Surrogate-model predictions

Q: What does ML-HSE06 give for the Ba–O complex (Ba_Hf–O_i) in monoclinic hafnium dioxide in P21/c, #14?
A: The binding energy of the complex for Ba_Hf[-2] + O_i[0] -> (Ba_Hf-O_i)[-2] (> 0 is attractive) is 0.97 eV.

Q: What does surrogate r2SCAN give for Br migration by the vacancy mechanism in TiC in Fm-3m (rock-salt, on Ti's site, paired with a vacancy of Ti)?
A: The migration barrier is 4.68 eV.

Q: What does estimated HSE06 give for the Sc–Sn complex (ScIn–SnIn) in CuAu-I ordered InGaAs2 in P-4m2, #115 (modeled as an ordered alloy)?
A: The binding energy of the complex for Sc_In[0] + Sn_In[+1] -> (Sc_In-Sn_In)[+1] (> 0 is attractive) is -0.03 eV.

Task: estimate the ML-predicted HSE06 result for the Ca–Co complex (Ca_Al–Co_i) in wurtzite aluminum nitride in P63mc, #186 (remark: shallow levels aren't counted).
Answer: acceptor level (0/-1) above Ev 5.03 eV

Task: estimate the surrogate HSE06 result for the Sr–Fe complex (Sr_Ga–Fe_i) in β-gallia (remark: shallow levels aren't counted).
Answer: double donor level (+2/+1) below Ec 3.87 eV

Q: What does ML-predicted HSE06 give for a vacancy of Mo next to interstitial O in 2H-MoS2 in P63/mmc?
A: The binding energy of the complex for Va_Mo[0] + O_i[0] -> (Va_Mo-O_i)[0] (> 0 is attractive) is 1.03 eV.

Q: What does ML-HSE06 give for the Ge–S complex (GeAl–SO) in θ-aluminium oxide in C2/m, #12?
A: The binding energy of the complex for neutral defects (> 0 is attractive) is 0.64 eV.

Task: estimate the ML-estimated HSE06 result for the N–Nb complex (NO–NbY) in cubic yttrium(III) oxide in Ia-3, #206 (remark: shallow levels aren't counted).
Answer: transition level (+4/+3) above Ev 1.15 eV

Q: What does surrogate r2SCAN give for Ru migration by the vacancy mechanism in SiC in F-43m (3C, on C's site, paired with a vacancy of C, charge 0)?
A: The migration barrier is 5.15 eV.

Q: What does surrogate HSE06 give for Pd on Si's site next to interstitial vanadium (V, which isn't a vacancy) in diamond cubic Si in Fd-3m (remark: shallow levels aren't counted)?
A: The double donor level (+2/+1) above Ev is 0.04 eV.

Q: What does ML-estimated HSE06 give for the Mo–N complex (MoZr–NO) in monoclinic zirconium oxide in P21/c, #14?
A: The binding energy of the complex for Mo_Zr[0] + N_O[-1] -> (Mo_Zr-N_O)[-1] (> 0 is attractive) is 0.19 eV.

Task: estimate the ML-estimated r2SCAN result for migration of the Mn interstitial in zinc(II) selenide in F-43m, #216 (zinc-blende, doubly positive).
Answer: migration barrier 0.58 eV